# ML estimates for known or invented materials

Calculations on a-Al–Sc–Hf–O–N (18.2 at.% Al, 15.5 at.% Sc, 10.7 at.% Hf, 22.8 at.% O and 32.8 at.% N) with ML-r2SCAN+rVV10 (remark: a learned potential made the glass) yield a density of 5.31 g cm⁻³.
With ML-r2SCAN+rVV10, we obtain for a-Zn–Ga–W–O (27.1 at.% Zn, 10.2 at.% Ga, 5.1 at.% W and 57.6 at.% O) (remark: a learned potential made the glass) a density of 5.78 g cm⁻³.